Machine-learning estimates, not calculations

Pm-3m PrB6(111) on P6/mmm SrAg5(0001); estimated r2SCAN+rVV10; interface separation energy 1.69 J/m2
hexagonal Nb5N6(0001) on corundum-type Mg4Nb2O9(0001); estimated r2SCAN+rVV10 (remark: this method failed a lab check: work of separation); interface separation energy 3.7 J/m2
bcc K(111) on orthorhombic YSi(010); estimated r2SCAN+rVV10; interface separation energy 0.5 J/m2
cubic BaMoO3(110) on tetragonal BaTe2(112); estimated r2SCAN+rVV10 (remark: this method failed a lab check: work of separation); interface separation energy 1.04 J/m2
hexagonal NiAs(10-10) on γ′-Cu3Al(100); estimated r2SCAN+rVV10; interface separation energy 1.97 J/m2
bcc Li(100) on cubic Ba2MgWO6(100); estimated r2SCAN+rVV10 (remark: this method failed a lab check: work of separation); interface separation energy 1.49 J/m2
trigonal Ti6O(0001) on hexagonal Zr(0001); estimated r2SCAN+rVV10; interface separation energy 4.02 J/m2
tetragonal PdHg(101) on fcc Ag(110); estimated r2SCAN+rVV10; interface separation energy 2 J/m2